Estimated by a model fitted to DFT

Crystal; Functional; Remark; Work of separation [J/m²]
C40 TaGe2(0001) on fcc Cu(100); surrogate r2SCAN+rVV10; -; 3.22
Pmmn RuB2(001) on P21/c Bi2O3(010); surrogate r2SCAN+rVV10; this method failed a lab check: work of separation; 1.15
cubic CoGa(110) on cubic PbS(111); surrogate r2SCAN+rVV10; this method failed a lab check: work of separation; 0.84
hexagonal Co(0001) on trigonal La2O3(0001); surrogate r2SCAN+rVV10; this method failed a lab check: work of separation; 1.25
Sr(111) coating on SrF2(110); surrogate r2SCAN+rVV10; this method failed a lab check: a work of adhesion's change between two substrates; 0.52
orthorhombic Pd2B(010) on hexagonal NbSi2(10-10); surrogate r2SCAN+rVV10; -; 3.59
monoclinic ZrTe3(10-1) on cubic LuPd(110); surrogate r2SCAN+rVV10; -; 1.89
cubic Cs2GeF6(111) on B1 NaI(100); surrogate r2SCAN+rVV10; -; 0.19
Tl(0001) coating on layered boron nitride-structured BN(0001); surrogate r2SCAN+rVV10; this method failed its lab check; 0.36
cubic HfRu(111) on α-W(110); surrogate r2SCAN+rVV10; -; 5.01
P63/mmc Nb2AlC(0001) on P-62m CaAgP(10-10); surrogate r2SCAN+rVV10; this method failed a lab check: work of separation; 3.41
rhombohedral Ti2O3(01-12) on tetragonal Ta2Se(001); surrogate r2SCAN+rVV10; -; 0.61
hexagonal Mn5Ge3(10-10) on fcc Co(110); surrogate r2SCAN+rVV10; -; 3.59
Fm-3m ZrO2(111) on Cmcm TlI(010); surrogate r2SCAN+rVV10; -; 0.29
tetragonal TiAl(001) on orthorhombic ScGe2(010); surrogate r2SCAN+rVV10; -; 5.34
tetragonal VNi3(001) on bcc K(100); surrogate r2SCAN+rVV10; -; 0.91
Pm-3m ScPd3(100) on Fm-3m ScSe(100); surrogate r2SCAN+rVV10; -; 2.39
α-Al(110) on double perovskite Ca3WO6(010); surrogate r2SCAN+rVV10; this method failed a lab check: work of separation; 1.66
NiAl(110) on TiSi2(001) (C54 structure); surrogate r2SCAN+rVV10; this method has passed no lab check, and failed one on pairs that react; 3.17
fcc Cu(100) on cubic SrF2(110); surrogate r2SCAN+rVV10; this method failed a lab check: work of separation; 0.46
rhombohedral RbHoS2(10-14) on tetragonal ZnCN2(100); surrogate r2SCAN+rVV10; -; 0.6
AlB2-type YSi2(10-11) on tetragonal MoO2(101); surrogate r2SCAN+rVV10; -; 1.71
tetragonal CuAu(101) on α-Al(100); surrogate r2SCAN+rVV10; -; 2.75
cubic TaC(100) on hexagonal VP(10-10); surrogate r2SCAN+rVV10; -; 1.24